Surrogate-model predictions

crystal; theory; remark; work of separation [J/m²]
orthorhombic PtGe₂ (110) grown on hexagonal Pt₂B (10-10); ML-predicted r2SCAN+rVV10; -; 2.22
trigonal Ti₆O (0001) grown on cubic CdSe (100); ML-predicted r2SCAN+rVV10; this method failed a lab check: work of separation; 2.61
Im-3m Na(100) on C2/c MgGeO3(110); ML-predicted r2SCAN+rVV10; this method failed a lab check: work of separation; 0.67
cubic InP (110) grown on cubic CsBr (110); ML-predicted r2SCAN+rVV10; -; 0.39
Im-3m V(100) on P21/c NdS2(100); ML-predicted r2SCAN+rVV10; this method failed a lab check: work of separation; 2.5
cubic TaIr₃ (100) grown on bcc Li (100); ML-predicted r2SCAN+rVV10; -; 3.35
hexagonal Nb₃Se₄ (10-10) grown on cubic NaCl (110); ML-predicted r2SCAN+rVV10; this method failed a lab check: work of separation; 0.6
Be(0001) on CaWO4(112) (scheelite structure); ML-predicted r2SCAN+rVV10; this method failed a lab check: a work of adhesion's change between two substrates; 0.7
monoclinic ZrS₃ (001) grown on tetragonal BaMoO₄ (101); ML-predicted r2SCAN+rVV10; -; 0.3
cubic Ca (100) grown on tetragonal TaAs (103); ML-predicted r2SCAN+rVV10; -; 1.85
monoclinic Te₂O₅ (001) grown on orthorhombic Mg₂SiO₄ (010); ML-predicted r2SCAN+rVV10; -; 1
monoclinic TiO (20-1) grown on zinc-blende AlSb (100); ML-predicted r2SCAN+rVV10; this method failed a lab check: work of separation; 1.7